* AlGeNi₂ in P6̄m2: ML-r2SCAN meta-GGA interband contribution to ε_2 at 3 eV 10.1
* Ti2InTe in Cmcm: ML-r2SCAN+rVV10 interband contribution to ε_2 at 3 eV 12.3
* AlMnSr₃ in Pmmn: ML-r2SCAN meta-GGA interband contribution to ε_2 at 3 eV 5.12
* Ir₂V₃Zn₄ in Pm: ML-r2SCAN meta-GGA interband contribution to ε_2 at 3 eV 20.1
* TlTi3S6 in P-3m1: ML-r2SCAN meta-GGA interband contribution to ε_2 at 3 eV 5.12
* Ga₂OSc₄ in P2₁/m: ML-r2SCAN meta-GGA interband contribution to ε_2 at 3 eV 9.8
* Mn₁₂Si₈V₅Zr₅ in R3m: ML-r2SCAN meta-GGA interband contribution to ε_2 at 3 eV 18.1
* SmIr2 in P63/mmc: ML-r2SCAN meta-GGA interband contribution to ε_2 at 3 eV 17.9
* ordered Hf₀.₂₅Ti₀.₇₅ in Cmcm: ML-r2SCAN meta-GGA interband contribution to ε_2 at 3 eV 16.3
* Er₄Ir₂La₃Ru₅Si₆ in P4/nmm: ML-r2SCAN meta-GGA interband contribution to ε_2 at 3 eV 12.8
* CaSnSr₂ in P4/mmm: ML-r2SCAN meta-GGA interband contribution to ε_2 at 3 eV 8.1
* ordered BaMg₀.₅Zn₁.₅Ga₂ in P4̄m2: ML-r2SCAN meta-GGA interband contribution to ε_2 at 3 eV 13.9
* Ba₅Si₇ in P6̄2m: ML-r2SCAN meta-GGA interband contribution to ε_2 at 3 eV 13.4
* MgCu2-type Pt₂Tm: ML-r2SCAN meta-GGA interband contribution to ε_2 at 3 eV 15.2
* As₂LaSc in P4/mmm: ML-r2SCAN meta-GGA interband contribution to ε_2 at 3 eV 11.1
* S₂Sc in P4/nmm: ML-r2SCAN meta-GGA interband contribution to ε_2 at 3 eV 5.30
* NbSi₃Ti₄ in P4/mmm: ML-r2SCAN meta-GGA interband contribution to ε_2 at 3 eV 15.6
* B₄LaW in P6/mmm: ML-r2SCAN meta-GGA interband contribution to ε_2 at 3 eV 13.7
* Y21Sn14S5 in Fm-3m: ML-r2SCAN meta-GGA interband contribution to ε_2 at 3 eV 11.2
* LiS₄Sb₄Se₄ in F4̄3m: ML-r2SCAN+rVV10 interband contribution to ε_2 at 3 eV 11.9
* SrCdInGe12Pt10 in Fm-3m: ML-r2SCAN meta-GGA interband contribution to ε_2 at 3 eV 17.1
* Zr8Ti12Zn15Ni10Ge10 in P2/m: ML-r2SCAN meta-GGA interband contribution to ε_2 at 3 eV 15.0
* NiTi₁₅ in P6/m: ML-r2SCAN meta-GGA interband contribution to ε_2 at 3 eV 17.6
* AuGe₃Ni₄Y₂ in P2₁/m: ML-r2SCAN meta-GGA interband contribution to ε_2 at 3 eV 9.0
* Ag₃Ga₂Zn₃ in P6̄2m: ML-r2SCAN meta-GGA interband contribution to ε_2 at 3 eV 10.8
* PdRh₂Sn in P4/mmm: ML-r2SCAN meta-GGA interband contribution to ε_2 at 3 eV 13.3
* AuSiTa in Pnma: ML-r2SCAN meta-GGA interband contribution to ε_2 at 3 eV 16.4
* Sn₄VZn in P4/mcc: ML-r2SCAN meta-GGA interband contribution to ε_2 at 3 eV 21.7
* Au₂CoRhY₂ in Pmc2₁: ML-r2SCAN meta-GGA interband contribution to ε_2 at 3 eV 13.3
* CoRuSr in Imma: ML-r2SCAN meta-GGA interband contribution to ε_2 at 3 eV 12.2
* manganese mononitride (MnN) in Fm3̄m: ML-r2SCAN meta-GGA interband contribution to ε_2 at 3 eV 7.9
* Hf₂S₃ in C2/m: ML-r2SCAN meta-GGA interband contribution to ε_2 at 3 eV 3.19